Formula & Space group & Method & Predicted bandgap [eV] \\
\hline
CsTaSiS5 & P3 & ML-r2SCAN+rVV10 & 1.36 \\